Estimated by a model fitted to DFT

According to estimated HSE06, a complex of Cl occupying one N site and the Ca_Ga substitutional defect at nearest-neighbour separation in wurtzite GaN has a binding energy (positive if they attract) (Ca_Ga(-1) + Cl_N(+2) → Ca_Ga–Cl_N(+1)) of 1.3 eV. According to ML-estimated HSE06, the Br_O-F_i complex in bixbyite In2O3 in Ia-3 has a defect-pair binding energy for Br_O(+1) + F_i(-1) → Br_O–F_i(0) of 0.69 eV. At the estimated r2SCAN level, P(i)^+5 in zinc-blende ZnSe shows a migration barrier of 1.96 eV. At the ML-predicted HSE06 level, a complex of a V_Hf vacancy and a V_Hf vacancy in monoclinic HfO2 in P21/c shows a defect-pair binding energy for v_Hf(-2) + v_Hf(-1) → v_Hf–v_Hf(-3) of 1.54 eV. According to ML-estimated HSE06, a complex of F substituting for O and the Ca_Sn substitutional defect at nearest-neighbour separation in tetragonal rutile SnO2 has a binding energy (positive if they attract) (Ca_Sn(-1) + F_O(+1) → Ca_Sn–F_O(0)) of 1.24 eV. At the ML-estimated HSE06 level, mobile interstitial Ni with charge +1 in WSe2 in P63/mmc (bulk 2H) shows an activation energy for migration of 0.84 eV. At the estimated HSE06 level, the nearest-neighbour configuration of In substituting for Ga and Sr occupying one Ga site in zinc-blende GaAs (remark: shallow levels aren't counted) shows a 0/-1 thermodynamic level (from VBM) of 0.15 eV. According to ML-HSE06, a complex of C at an O site and a W atom occupying a Ge site in rutile GeO2 has a stabilization energy of the pair in C_O(+6) + W_Ge(+2) → C_O–W_Ge(+8) of -3.14 eV. At the ML-HSE06 level, the nearest-neighbour configuration of a vacant Zn site and substitutional In on the Zn site in InGaZnO4 in P2/m (an ordered alloy) shows a pair binding energy at total charge -1 of 0.93 eV. At the ML-predicted HSE06 level, Mg on Ge's site next to a vacancy of Si in SiGe, ordered as zinc blende (the real alloy is random) shows a binding energy (positive if they attract) (Fermi level at mid-gap) of 1.2 eV. According to ML-HSE06, O substituting for Zn next to the In-on-Zn substitution in wurtzite ZnO (remark: shallow levels aren't counted) has a thermodynamic charge transition level (+2/+1) from the valence band of 0.75 eV. At the estimated HSE06 level, a B_Hf substitution next to a missing Zr atom in HfZrO4 in Pc (an ordered alloy) shows a binding energy (positive if they attract) (B_Hf(0) + v_Zr(0) → B_Hf–v_Zr(0)) of 1.18 eV. At the surrogate HSE06 level, B on Ca's site next to interstitial Ni in CaF2 in Fm-3m shows a binding energy at E_F = mid-gap of 1.06 eV. At the estimated HSE06 level, the P_S-Sc_Mo complex in bulk 2H-MoS2 (remark: shallow levels aren't counted) shows a -1/-2 thermodynamic level (from VBM) of 0.62 eV. According to ML-HSE06, a K_i interstitial paired with an O interstitial in α-quartz SiO2 (remark: shallow levels aren't counted) has a charge transition level (0/-1) below the conduction band minimum of 4.53 eV. At the surrogate HSE06 level, a complex of an Al_B substitution and F at a N site in cubic BN shows a charge-neutral pair binding energy of 1.25 eV.